Rough figures, taken from calculations and perturbed at random.

According to approximate r²SCAN+rVV10 with HSE06 band edges, the conduction-band edge of NdRhO3 above that of ZnSnP2 for the orthorhombic NdRhO3(001)/tetragonal ZnSnP2(110) heterojunction (remark: 4f levels left out) equals about -0.21 eV.
In approximate r²SCAN+rVV10 with HSE06 band edges, the conduction-band edge of Nb2O5 above that of Ag2O associated with the monoclinic Nb2O5(001)/cubic Ag2O(110) heterojunction is 0.42 eV.
For the rhombohedral Ba2BiSbO6(0001)/cubic Na2S(111) heterojunction, we find the approximate r²SCAN+rVV10 with HSE06 band edges conduction-band edge of Ba2BiSbO6 above that of Na2S to be about -0.25 eV.
What does approximate r²SCAN+rVV10 with HSE06 band edges give for the conduction-band edge of SnO above that of LaAsTe of the tetragonal SnO(001)/orthorhombic LaAsTe(100) heterojunction? about -0.74 eV.
For reference, the approximate r²SCAN+rVV10 with HSE06 band edges conduction-band edge of CaCN2 above that of BaTiO3 for the rhombohedral CaCN2(11-20)/tetragonal BaTiO3(110) heterojunction is about 2.53 eV.
For R-3m CdCl2(0001) on Cm B4C(010), approximate r²SCAN+rVV10 with HSE06 band edges gives the conduction-band edge of CdCl2 above that of B4C as -1.83 eV.
The approximate r²SCAN+rVV10 with HSE06 band edges functional places the conduction-band edge of La2Zr2O7 above that of ZnSnP2 for Fd-3m La2Zr2O7(110) on I-42d ZnSnP2(110) at about 1.1 eV.
For the orthorhombic ZrO2(100)/rhombohedral BaSnF6(10-10) heterojunction, the approximate r²SCAN+rVV10 with HSE06 band edges conduction-band edge of ZrO2 above that of BaSnF6 is 1.11 eV.
Approximate r²SCAN+rVV10 with HSE06 band edges predicts the conduction-band edge of SiO2 above that of RbLuO2 for the SiO2(100) (P41212)/rhombohedral RbLuO2(10-14) heterojunction to be -1.56 eV.
The predicted conduction-band edge of BaF2 above that of BaCu2Se2 for Fm-3m BaF2(111) on Pnma BaCu2Se2(101), using approximate r²SCAN+rVV10 with HSE06 band edges, is about 2.2 eV.
With exchange and correlation described by approximate r²SCAN+rVV10 with HSE06 band edges, the conduction-band edge of ZnGeO3 above that of CaCO3 for the rhombohedral ZnGeO3(0001)/rhombohedral CaCO3(0001) heterojunction is -2.65 eV.
For the orthorhombic AlGaN2(010) [wurtzite (10-10)]/rhombohedral AgInO2(01-12) heterojunction, the conduction-band edge of AlGaN2 above that of AgInO2 at the approximate r²SCAN+rVV10 with HSE06 band edges level of theory is 2.22 eV.
